Estimates for ideal, clean interfaces

We ran ML-predicted r2SCAN+rVV10 on Pm-3m LaSn3(110) on Fm-3m Rh(100) and found that its separation work is 3.54 J m⁻².
We ran ML-predicted r2SCAN+rVV10 on Pm-3m RuAl(100) on R-3m Ca2AsI(0001) (remark: this method failed a lab check: work of separation) and found that its separation work is 1.01 J m⁻².
When NdTe(100) (Fm-3m) deposited on BN(100) (F-43m) is calculated with ML-predicted r2SCAN+rVV10 (remark: this method failed a lab check: work of separation), the separation work is 1.98 J m⁻².
We ran ML-predicted r2SCAN+rVV10 on YB6(110) (Pm-3m) deposited on BeS(110) (F-43m) (remark: this method failed a lab check: work of separation) and found that its separation work is 0.8 J m⁻².
We ran ML-predicted r2SCAN+rVV10 on P63/mmc Pr(0001) on P63/mmc Hf3Al3C5(0001) and found that its separation work is 2.5 J m⁻².
We ran ML-predicted r2SCAN+rVV10 on ZnCN2(110) (I-42d) deposited on Y3TaO7(110) (C2221) and found that its separation work is 1.05 J m⁻².
We ran ML-predicted r2SCAN+rVV10 on InGaN2(100) (Pmc21) [wurtzite (11-20)] deposited on CaPtO3(010) (Cmcm) and found that its separation work is 1.42 J m⁻².
When Ni3N(0001) (P6322) deposited on InSb(111)B (F-43m) is calculated with ML-predicted r2SCAN+rVV10 (remark: this method failed a lab check: work of separation), the separation work is 2.63 J m⁻².
We ran ML-predicted r2SCAN+rVV10 on YSe(100) (Fm-3m) deposited on CaSe(100) (Fm-3m) (remark: this method failed a lab check: work of separation) and found that its separation work is 1.16 J m⁻².
We ran ML-predicted r2SCAN+rVV10 on Fm-3m NbN(100) on R-3m RbSmSe2(0001) (remark: this method failed a lab check: work of separation) and found that its separation work is 0.27 J m⁻².
We ran ML-predicted r2SCAN+rVV10 on ErAs(100) (Fm-3m) deposited on TiW(100) (Fd-3m) [bcc (100)] and found that its separation work is 2.36 J m⁻².
We ran ML-predicted r2SCAN+rVV10 on TiAlN2(001) (P4/mmm) [rock salt (100)] deposited on Yb(100) (Fm-3m) and found that its separation work is 1.43 J m⁻².
When ZrNi3(10-10) (P63/mmc) deposited on RbI(100) (Fm-3m) is calculated with ML-predicted r2SCAN+rVV10 (remark: this method failed a lab check: work of separation), the separation work is 0.72 J m⁻².
We ran ML-predicted r2SCAN+rVV10 on BaPdS2(010) (Cmcm) deposited on YOF(0001) (R-3m) and found that its separation work is 0.37 J m⁻².
When BaTe2(101) (I4/mcm) deposited on NiCl2(0001) (R-3m) is calculated with ML-predicted r2SCAN+rVV10, the separation work is 0.3 J m⁻².
We ran ML-predicted r2SCAN+rVV10 on F-43m ScPtSb(110) on P4/nmm NaMgAs(001) and found that its separation work is 0.68 J m⁻².
We ran ML-predicted r2SCAN+rVV10 on Fd-3m ZnGa2O4(100) on I-42m Cu2CdGeSe4(001) and found that its separation work is 0.96 J m⁻².
We ran ML-predicted r2SCAN+rVV10 on CuBS2(103) (I-42d) deposited on ZrO2(110) (Fm-3m) and found that its separation work is 0.74 J m⁻².
When Os(0001) (P63/mmc) deposited on AlAs(100) (F-43m) is calculated with ML-predicted r2SCAN+rVV10 (remark: this method failed a lab check: work of separation), the separation work is 3.01 J m⁻².
We ran ML-predicted r2SCAN+rVV10 on Tc(10-10) (P63/mmc) deposited on Si(100) (Fd-3m) (remark: this method failed a lab check: work of separation) and found that its separation work is 3.62 J m⁻².
We ran ML-predicted r2SCAN+rVV10 on VN(100) (Fm-3m) deposited on Pt(100) (Fm-3m) and found that its separation work is 3.28 J m⁻².
When Ti2AlC(0001) (P63/mmc) deposited on RbHoS2(11-20) (R-3m) is calculated with ML-predicted r2SCAN+rVV10 (remark: this method failed a lab check: work of separation), the separation work is 1.75 J m⁻².
When Zr3AlN(001) (Cmcm) deposited on CaTi2O4(010) (Cmcm) is calculated with ML-predicted r2SCAN+rVV10, the separation work is 2.75 J m⁻².
When P63mc MoN(11-20) on P4/nmm LaSF(001) is calculated with ML-predicted r2SCAN+rVV10 (remark: this method failed a lab check: work of separation), the separation work is 1.34 J m⁻².
When Pb(100) (Fm-3m) deposited on Cs2ZrCl6(110) (Fm-3m) is calculated with ML-predicted r2SCAN+rVV10 (remark: this method failed a lab check: work of separation), the separation work is 0.19 J m⁻².
We ran ML-predicted r2SCAN+rVV10 on Cr5B3(112) (I4/mcm) deposited on ZrSi(001) (Cmcm) and found that its separation work is 3.92 J m⁻².
When P6/mmm ThNi2(10-11) on P212121 GeF2(100) is calculated with ML-predicted r2SCAN+rVV10 (remark: this method failed a lab check: work of separation), the separation work is 2.85 J m⁻².
When Al(100) (Fm-3m) deposited on CoSn(0001) (P6/mmm) is calculated with ML-predicted r2SCAN+rVV10, the separation work is 3.59 J m⁻².
We ran ML-predicted r2SCAN+rVV10 on ThOTe(001) (P4/nmm) deposited on Cu2GeS3(010) (Cc) and found that its separation work is 0.22 J m⁻².
When MgV2O6(001) (C2/m) deposited on BaAu2O4(110) (I41/a) is calculated with ML-predicted r2SCAN+rVV10, the separation work is 0.77 J m⁻².
When MgAu(111) (Pm-3m) deposited on YIr2(111) (Fd-3m) is calculated with ML-predicted r2SCAN+rVV10, the separation work is 3 J m⁻².
When BaMoO3(110) (Pm-3m) deposited on Ti(10-11) (P63/mmc) is calculated with ML-predicted r2SCAN+rVV10, the separation work is 3.36 J m⁻².